Estimates, from a fitted model

Columns: ML-estimated Debye temperature [K]; ML-estimated shear modulus [GPa]
Co2AgSn9 231, 32.6
Al0.8Co1.2 528, 87
CsPd2Se2 135, 10.6
La5Si3Ag 218, 26.9
CeMnC2 435, 80
YbCu4Pt 273, 47.3
Sb0.25Bi0.75 133, 14.5
TbBiS 192, 30.3
NaPd3Ga2 295, 43.1
LaAl4P12 453, 46.5
TbTaNbV 192, 32.4
Ba3Ir4Ge4 206, 34.9
LiFeGe 352, 40.9
Nb0.9Ta0.1 260, 38.7
SrFe4P12 654, 115
Aea2 Mn4S 385, 58